Surrogate-model predictions

P-6m2 NbN(10-10) on Pnma SrZnO2(101) by estimated r2SCAN+rVV10 (remark: this method failed a lab check: work of separation) → work of separation (WoS) 1.26 J m⁻²
R-3c Ti2O3(01-12) on P63/mmc Ti2AlC(0001) by estimated r2SCAN+rVV10 → work of separation (WoS) 2.95 J m⁻²
R-3c CaCO3(10-14) covered by Pm-3m BaZrO3(100) by estimated r2SCAN+rVV10 → work of separation (WoS) 0.91 J m⁻²
P4/nmm PbClF(001) covered by P-3m1 PtTe2(0001) by estimated r2SCAN+rVV10 (remark: this method failed a lab check: work of separation) → work of separation (WoS) 0.23 J m⁻²